Estimated by a model fitted to DFT

Crystal & Space group & Case & Method & Remark & Result \\
\hline
sinoite (Si$_{2}$N$_{2}$O) & - & Ga on the Si site paired with an interstitial H atom & ML-estimated hybrid DFT (HSE06) & - & association energy for (Ga$_\text{Si}$-H$_\text{i}$)′′ from Ga$_\text{Si}$′ + H$_\text{i}$′ (energy released on pairing) -0.61 eV \\
wurtzite GaN & P6$_{3}$mc, hexagonal & Ba on the Ga site paired with Li on the Ga site & surrogate hybrid DFT (HSE06) & shallow levels aren't counted & (−/2−) CTL above the VBM 1.64 eV \\
cubic diamond (C) & - & Ag–vacancy pair & ML-estimated hybrid DFT (HSE06) & shallow levels aren't counted & (−/2−) CTL above the VBM 3.33 eV \\
rhombohedral LaAlO3 & R-3c & Na on Al's site next to interstitial La & estimated hybrid DFT (HSE06) & - & association energy for (Na$_\text{Al}$-La$_\text{i}$)$^{•}$ from Na$_\text{Al}$′′ + La$_\text{i}^{•••}$ (energy released on pairing) 1.77 eV \\
monoclinic HfO2 & P21/c & Al on Hf's site next to Lu on Hf's site & ML-estimated hybrid DFT (HSE06) & shallow levels aren't counted & (0/2−) CTL above the VBM 1.43 eV \\
2H-WSe$_{2}$ & P6$_{3}$/mmc, hexagonal & Mg on the W site paired with P on the Se site & ML-estimated hybrid DFT (HSE06) & - & association energy for (Mg$_\text{W}$-P$_\text{Se}$)$^{•}$ from Mg$_\text{W}^{×}$ + P$_\text{Se}^{×}$ + h⁺ (energy released on pairing) 0.82 eV \\
3C-SiC & - & Pd on the C site paired with an interstitial Li atom & ML-hybrid DFT (HSE06) & - & association energy for (Pd$_\text{C}$-Li$_\text{i}$)$^{×}$ from Pd$_\text{C}$′ + Li$_\text{i}^{•}$ (energy released on pairing) 1.1 eV \\
Al2O3 & C2/m & Cd migration by the interstitial mechanism, θ-phase, charge +2 & surrogate DFT (r2SCAN) & - & migration barrier 0.8 eV \\
beta-Si$_{3}$N$_{4}$ & - & N vacancy paired with an interstitial K atom & ML-hybrid DFT (HSE06) & - & association energy for neutral defects (energy released on pairing) 4.56 eV \\
monoclinic Ga$_{2}$O$_{3}$ & - & Al on the Ga site paired with an interstitial Mn atom & ML-estimated hybrid DFT (HSE06) & shallow levels aren't counted & (+/0) CTL above the VBM 3.58 eV \\
h-BN & - & Ag on the B site paired with Re on the B site & ML-estimated hybrid DFT (HSE06) & - & association energy for (Ag$_\text{B}$-Re$_\text{B}$)$^{•}$ from Ag$_\text{B}$′ + Re$_\text{B}^{••}$ (energy released on pairing) 2.6 eV \\
tetragonal SnO$_{2}$ & P4$_{2}$/mnm, tetragonal & diffusion of interstitial Pd, rutile, 3+ charge state & ML-predicted hybrid DFT (HSE06) & - & migration barrier 0.98 eV \\
zinc-blende InP & F-43m, cubic & F on the P site paired with N on the P site & ML-predicted hybrid DFT (HSE06) & shallow levels aren't counted & donor ionization energy (+/0) 0.41 eV \\
anatase (TiO$_{2}$) & - & Cl on the O site paired with an interstitial Na atom & surrogate hybrid DFT (HSE06) & shallow levels aren't counted & (8+/4+) CTL above the VBM 0.7 eV \\
alpha-quartz SiO$_{2}$ & - & interstitial Li atom paired with an interstitial N atom & estimated hybrid DFT (HSE06) & - & association energy for (Li$_\text{i}$-N$_\text{i}$)$^{×}$ from Li$_\text{i}^{•}$ + N$_\text{i}$′ (energy released on pairing) 1.95 eV \\
diamond-cubic Ge & Fd-3m, cubic & substitutional P atom paired with a substitutional S atom & ML-hybrid DFT (HSE06) & - & association energy for E$_{F}$ = E$_{v}$ + E$_{g}$/2 (energy released on pairing) 0.84 eV \\
monoclinic ordered Hf$_{0.5}$Zr$_{0.5}$O$_{2}$ & Pc, monoclinic & W on the Zr site paired with the O vacancy, chemically ordered alloy & ML-hybrid DFT (HSE06) & - & association energy for (W$_\text{Zr}$-V$_\text{O}$)′ from W$_\text{Zr}$′ + V$_\text{O}^{×}$ (energy released on pairing) 1.04 eV \\
tetragonal HfSiO$_{4}$ & I4$_{1}$/amd, tetragonal & Cu on the Hf site paired with Ta on the Hf site & estimated hybrid DFT (HSE06) & - & association energy for (Cu$_\text{Hf}$-Ta$_\text{Hf}$)′′ from Cu$_\text{Hf}$′′′ + Ta$_\text{Hf}^{•}$ (energy released on pairing) 1.18 eV \\
2H-MoS$_{2}$ & - & Re on the Mo site paired with Ta on the Mo site & ML-hybrid DFT (HSE06) & - & association energy for n-type limit, E$_{F}$ = E$_{c}$ (energy released on pairing) -0.06 eV \\
ZrSiO4 & I41/amd & Ge on Zr's site next to Ta on Si's site & ML-hybrid DFT (HSE06) & - & association energy for (Ge$_\text{Zr}$-Ta$_\text{Si}$)$^{•}$ from Ge$_\text{Zr}^{×}$ + Ta$_\text{Si}^{•}$ (energy released on pairing) 0.47 eV \\
cubic NiSi$_{2}$ & Fm-3m, cubic & V$_\text{Si}$-mediated Mg$_\text{Si}$ diffusion, fluorite-type & surrogate DFT (r2SCAN) & - & migration barrier 2.06 eV \\
alpha-SnO & - & F on the O site paired with an interstitial vanadium atom & ML-predicted hybrid DFT (HSE06) & - & association energy for (F$_\text{O}$-vanadium$_\text{i}$)$^{••}$ from F$_\text{O}^{•}$ + vanadium$_\text{i}^{•}$ (energy released on pairing) -0.09 eV \\
rutile GeO2 & P42/mnm & C on O's site next to interstitial Li & ML-hybrid DFT (HSE06) & - & association energy for E$_{F}$ = E$_{v}$ + E$_{g}$/2 (energy released on pairing) 0.34 eV \\
baddeleyite (ZrO$_{2}$) & - & Fe on the Zr site paired with an interstitial F atom & surrogate hybrid DFT (HSE06) & - & association energy for (Fe$_\text{Zr}$-F$_\text{i}$)$^{×}$ from Fe$_\text{Zr}^{×}$ + F$_\text{i}^{×}$ (energy released on pairing) 0.58 eV \\